two-layer HfNBr; ML-r2SCAN+rVV10 (remark: this method failed a lab check); work of separation: 0.254 J/m²